Estimated by a model fitted to DFT

monoclinic ZrO2 [P21/c], first-neighbour pair formed by a single Zr interstitial and the La-on-Zr substitution
functional: ML-HSE06
binding energy (Fermi level at mid-gap): 1.26 eV

zinc-blende InP, mobile interstitial Cl with charge +3
functional: ML-predicted r2SCAN
migration barrier: 1.61 eV